Crystal	Space group	System	Functional	Remark	Result
Ta3B2	P4/mbm	-	ML-r²SCAN	-	shear modulus μ 200 GPa
amorphous Ge33Sb12Si23Se21S11	-	-	ML-HSE	a learned potential made the glass	predicted energy gap excluding band tails 1.6 eV
La4AgGa	P4/mcc, No. 124	(101) facet	ML-r²SCAN	-	work function φ 2.8 eV
CuAs2O6	C2/m, No. 12	-	ML-r²SCAN	without LO-TO splitting	highest phonon wavenumber at q = 0 (without LO–TO splitting) 751 cm^-1
Ca4SiC3	P63/mmc	neutral Si vacancy, Si-rich	ML-r²SCAN	-	E_f 2.2 eV
interface between Cu2Sb and AlN(10-10)	-	-	ML-r²SCAN	-	interfacial energy γ 2.0 J/m2
Ni3GeSe5	P2/m, No. 10	(100) facet	ML-r²SCAN	-	work function φ 5.3 eV
CaAsF5	P21/c	(001) surface, from the bulk band edges	ML-r²SCAN	-	ionization potential 7.6 eV
BaCdIn	C2/m, No. 12	-	ML-r²SCAN	-	electron-phonon resistivity at 300 K 66 μΩ-cm
Ru8H6Br2I3S6	Cmcm	-	ML-r2SCAN+rVV10	-	formation enthalpy -0.3 eV/atom
Sr3LaSb2Se	P-1, No. 2	-	ML-r²SCAN	-	shear modulus μ 23 GPa
a-SiO2/a-HfO2 interface with Ti–Hg oxide interlayer (cation ratio 75:25)	-	-	ML-r²SCAN	a learned potential made the glass; this method failed a lab check; the HfO2 is largely crystalline	ΔV_th -0.43 V